Surrogate-model predictions

crystal  method  remark  ideal work of separation [J/m^2]
IrO2 (101)/Nb2Se (001) interface  ML-r²SCAN+rVV10  -  2.3
body-centered cubic W (111)/AuSn4 (001) interface  ML-r²SCAN+rVV10  -  3.01
P63/mmc TaS2(0001) on Cmcm CaAg(001)  ML-r²SCAN+rVV10  -  2.07
P63/mmc Ru(0001) on P6/mmm ZrB2(10-11)  ML-r²SCAN+rVV10  -  4.59
YZn (110)/Ni3Se2 (01-12) interface  ML-r²SCAN+rVV10  -  2.18
Sr2Ru3O10 (10-1)/Bi2OS2 (001) interface  ML-r²SCAN+rVV10  this method failed a lab check: work of separation  0.85
Pt (111)/Cd (0001) interface  ML-r²SCAN+rVV10  -  2.93
Ni2In3 (0001)/Co2FeAl (111) interface  ML-r²SCAN+rVV10  -  2.94
NbPd3 (001)/MgIn2S4 (100) interface  ML-r²SCAN+rVV10  this method failed a lab check: work of separation  2.34
P6/mmm LaCu2(0001) on R-3m YOF(0001)  ML-r²SCAN+rVV10  this method failed a lab check: work of separation  0.65
TaSi2 (0001)/rhombohedral Al2O3 (0001) interface  ML-r²SCAN+rVV10  this method failed a lab check: work of separation  1.71
Rb2Se (110)/LaFeO3 (100) interface  ML-r²SCAN+rVV10  -  0.7